A fitted model's guesses:

Crystal; Space group; Case; Functional; Remark; Ionization potential [eV]
Sr3In2As4; Pnnm; (110) surface, from the bulk band edges; ML-r2SCAN+rVV10; -; 3.61
monoclinic C2H6ZnO6; P2_1/c; (001) facet, from the bulk band edges; ML-r2SCAN+rVV10; -; 7.28
rhombohedral Ba2 O12 W2 Y2 Zn1; R-3; (0001) facet, from the bulk band edges; ML-hybrid DFT (HSE06); -; 6.04
monoclinic Pb1 Pt1 S2 Se1; C2/m; (001) facet, from the bulk band edges; ML-r2SCAN+rVV10; -; 4.73
orthorhombic Gd2 I2 K1 N1 O1; Cmme; (110) facet, from the bulk band edges; ML-r2SCAN+rVV10; -; 4.58
cubic calcium plumbate; Fd-3m; (311) facet, from the bulk band edges; ML-hybrid DFT (HSE06); -; 6.11
NiWF5; C2/c; (11-1) surface, from the bulk band edges; ML-hybrid DFT (HSE06); -; 6.55
tetragonal Mg1 Ni1 S2; I-42d; (110) facet, from the bulk band edges; ML-hybrid DFT (HSE06); -; 6.57
BaBi2Al4O10; P21/c; (10-2) surface, from the bulk band edges; ML-DFT (r2SCAN); -; 6.11
HfSiO4; I41/a; (112) surface, from the bulk band edges; ML-DFT (r2SCAN); -; 8.19
triclinic Cl1 Cu2 F17 Sr5; P-1; (001) facet, from the bulk band edges; ML-hybrid DFT (HSE06); -; 8.69
CsNb3O8; Cmcm; (100) surface, from the bulk band edges; ML-DFT (r2SCAN); -; 6.07
TeO3; P21/c; (010) surface, from the bulk band edges; ML-hybrid DFT (HSE06); -; 10.79
CrO2; I41/a; (110) surface, from the bulk band edges; ML-DFT (r2SCAN); -; 6.42
monoclinic La4 N2 O1 Se2; C2/m; (110) facet, from the bulk band edges; ML-DFT (r2SCAN); -; 4.22
Sr2VN3; C2/c; (001) surface, from the bulk band edges; ML-hybrid DFT (HSE06); -; 4.60
triclinic Al7 Gd5 H3 La1 O21; P-1; (01-1) facet, from the bulk band edges; ML-DFT (r2SCAN); -; 6.57
monoclinic ordered In0.25Al0.75N; Pc; (010) facet, from the bulk band edges; ML-DFT (r2SCAN); -; 5.82
rhombohedral cesium bromate; R3m; (11-20) facet, from the bulk band edges; ML-hybrid DFT (HSE06); -; 7.51
rhombohedral Ac1 Bi1 O6 Ra2; R-3; (10-11) facet, from the bulk band edges; ML-hybrid DFT (HSE06); -; 4.43
monoclinic Hf2 Mg3 N6 Ti1; C2/m; (131) facet, from the bulk band edges; ML-hybrid DFT (HSE06); -; 4.68
orthorhombic Ga1 Ni1 O4; Cmmm; (100) facet, from the bulk band edges; ML-hybrid DFT (HSE06); -; 8.42
C22H12S4; C2/c; (100) surface, from the bulk band edges; ML-hybrid DFT (HSE06); -; 5.00
orthorhombic Al1 Cu3 S3; P2_12_12_1; (010) facet, from the bulk band edges; ML-hybrid DFT (HSE06); -; 6.00
BaSr11Lu24O48; Imm2; (110) surface, from the bulk band edges; ML-DFT (r2SCAN); -; 4.55
monoclinic N28 O4 Zr23; C2/m; (100) facet, from the bulk band edges; ML-hybrid DFT (HSE06); -; 5.60
trigonal Er2 O2 Te1; P-3m1; (0001) facet, from the bulk band edges; ML-hybrid DFT (HSE06); 4f levels left out; 4.33
Hg2Be2ZnTe5; I-4m2; (100) surface, from the bulk band edges; ML-hybrid DFT (HSE06); -; 5.24
orthorhombic As3 Ca1 K2 Ta1; Pnma; (210) facet, from the bulk band edges; ML-r2SCAN+rVV10; -; 3.54
hexagonal zinc selenide; P6_3mc; (11-20) facet, from the bulk band edges; ML-hybrid DFT (HSE06); -; 6.26
LiLaSe2O8; P2/c; (011) surface, from the bulk band edges; ML-DFT (r2SCAN); -; 8.27
monoclinic Cu1 Na2 O2; C2/m; (100) facet, from the bulk band edges; ML-hybrid DFT (HSE06); -; 3.96